Estimates, from a fitted model

# ML-estimated static dielectric constant; ML-estimated volume modulus [GPa]; ML-estimated Debye temperature [kelvin]; ML-estimated coefficient of thermal conductivity [W/m·K]
ordered Ba0.5Ca0.5MoO4 (I41/a, No. 88) | 10 64 336 3.1
Cl8 P1 Re1 S1 | 4.7 10.1 149 1.2
Eu0.4Y1.6Te4O11 | 16 54 300 1.6
NaV0.06Sn4P2.94O12 | 11 29.5 297 2.0
Ca4 Ga3 La1 O10 | 14 111 447 2.2